Task: estimate the ML-r²SCAN result for amorphous hafnium oxide with a FeLu metal gate (remark: a learned potential made the glass).
Answer: unrelaxed work of separation 3.32 J/m2

Task: estimate the ML-r²SCAN result for PtSi on amorphous SiO2 (remark: a learned potential made the glass).
Answer: unrelaxed work of separation 0.57 J/m2

Task: estimate the ML-r²SCAN result for GaZr on amorphous Al2O3 (remark: a learned potential made the glass).
Answer: unrelaxed work of separation 1.70 J/m2

Task: estimate the ML-r²SCAN result for amorphous silica with an AlIr metal gate (remark: a learned potential made the glass).
Answer: unrelaxed work of separation 1.03 J/m2

Task: estimate the ML-r²SCAN result for crystalline Nb3HfN4 on amorphous HfO2 (remark: a learned potential made the glass).
Answer: unrelaxed work of separation 2.02 J/m2

Q: What does ML-r²SCAN give for amorphous hafnium oxide with a crystalline NbRu metal gate (remark: a learned potential made the glass)?
A: The unrelaxed work of separation is 3.18 J/m2.

Task: estimate the ML-r²SCAN result for largely disordered ReZr on amorphous Al2O3 (remark: a learned potential made the glass).
Answer: unrelaxed work of separation 4.04 J/m2

Task: estimate the ML-r²SCAN result for amorphous hafnium oxide with a Zr3V metal gate (remark: a learned potential made the glass).
Answer: unrelaxed work of separation 3.84 J/m2

Task: estimate the ML-r²SCAN result for amorphous hafnium oxide with a LaPt metal gate, with 2 interfacial O atoms per nm² (remark: a learned potential made the glass).
Answer: unrelaxed work of separation 3.14 J/m2

Q: What does ML-r²SCAN give for amorphous silica with a Ti3Y metal gate (remark: a learned potential made the glass)?
A: The unrelaxed work of separation is 3.26 J/m2.

Task: estimate the ML-r²SCAN result for crystalline Tc3Zr on amorphous Al2O3 (remark: a learned potential made the glass).
Answer: unrelaxed work of separation 3.11 J/m2

Task: estimate the ML-r²SCAN result for amorphous alumina with a crystalline MoW metal gate, with 7 interfacial O atoms per nm² (remark: a learned potential made the glass).
Answer: unrelaxed work of separation 1.69 J/m2

Task: estimate the ML-r²SCAN result for amorphous silica with an Ag3W metal gate (remark: a learned potential made the glass).
Answer: unrelaxed work of separation 0.21 J/m2

Q: What does ML-r²SCAN give for amorphous hafnium oxide with a ZrTa metal gate (remark: a learned potential made the glass)?
A: The unrelaxed work of separation is 3.50 J/m2.

Q: What does ML-r²SCAN give for crystalline Nb3TiC4 on amorphous SiO2 (remark: a learned potential made the glass)?
A: The unrelaxed work of separation is 0.77 J/m2.

Task: estimate the ML-r²SCAN result for amorphous alumina with a Ca3Y metal gate (remark: a learned potential made the glass).
Answer: unrelaxed work of separation 3.16 J/m2

Q: What does ML-r²SCAN give for amorphous hafnium oxide with an Au3Hf metal gate (remark: a learned potential made the glass)?
A: The unrelaxed work of separation is 2.27 J/m2.

Task: estimate the ML-r²SCAN result for amorphous hafnium oxide with a crystalline Ti3HfN4 metal gate, with 2 interfacial O atoms per nm² (remark: a learned potential made the glass).
Answer: unrelaxed work of separation 3.53 J/m2

Task: estimate the ML-r²SCAN result for Ta3Sb on amorphous HfSiO4 (remark: a learned potential made the glass).
Answer: unrelaxed work of separation 0.56 J/m2

Q: What does ML-r²SCAN give for amorphous alumina with a crystalline TaAlN2 metal gate (remark: a learned potential made the glass)?
A: The unrelaxed work of separation is 2.26 J/m2.

Q: What does ML-r²SCAN give for amorphous zirconia with a Sn3Pd metal gate (remark: a learned potential made the glass)?
A: The unrelaxed work of separation is 0.41 J/m2.

Task: estimate the ML-r²SCAN result for crystalline Zr3MoC4 on amorphous Al2O3 (remark: a learned potential made the glass).
Answer: unrelaxed work of separation 1.41 J/m2

Q: What does ML-r²SCAN give for amorphous silica with a Ni3Ir metal gate (remark: a learned potential made the glass)?
A: The unrelaxed work of separation is 0.81 J/m2.

Q: What does ML-r²SCAN give for amorphous hafnium oxide with a TaPt metal gate (remark: a learned potential made the glass)?
A: The unrelaxed work of separation is 3.06 J/m2.